{"formula": "orthorhombic Fe4Si3", "sg": "#63", "xc": "ML-DFT-r2SCAN", "estimated band gap [eV]": 0.00}